Predictions of a model fitted to DFT for known or invented materials (not first-principles results)

[ML-GW (G₀W₀@r2SCAN)] Ge6Te4SeS [P-3m1]: estimated electronic band gap = 0.54 eV